| Crystal | Functional | Remark | Ideal work of separation [J/m²] |
|---|---|---|---|
| WSi₂(001)/Cu₃TaSe₄(110), coincidence cell 2 | ML-r²SCAN+rVV10 | this method failed a lab check | 1.24 |